1. Y₃Mg₃Si₂Rh₄ (Pmmm): ML-r2SCAN electronic DOS at the Fermi energy 0.45 per eV per atom
2. Hf5Ir6Zn (Immm): ML-r2SCAN electronic DOS at the Fermi energy 0.43 per eV per atom
3. Nb2Cu2B (P21/m): ML-r2SCAN electronic DOS at the Fermi energy 0.46 per eV per atom
4. Mg5TaPt6 (P3): ML-r2SCAN electronic DOS at the Fermi energy 0.34 per eV per atom